Surrogate-model predictions

| Crystal | Theory | Remark | Result |
|---|---|---|---|
| P6₃/mmc Nb₄AlC₃(0001) grown on Fm3̄m HfO₂(111) | ML-estimated r2SCAN+rVV10 | this method failed a lab check: work of separation | separation work 1.9 J m-2 |
| Fm-3m Pt(111) on Fd-3m MgSc2S4(100) | ML-estimated r2SCAN+rVV10 | this method failed a lab check: work of separation | separation work 1.8 J m-2 |
| AgMg(110) on La2O3(0001) (A-type sesquioxide structure) | ML-estimated r2SCAN+rVV10 | this method failed a lab check: a work of adhesion's change between two substrates | ideal work of separation (W_sep) 1 J m-2 |
| P3̄m1 PdTe₂(0001) grown on I4₁/a BaWO₄(101) | ML-estimated r2SCAN+rVV10 | this method failed a lab check: work of separation | separation work 0.3 J m-2 |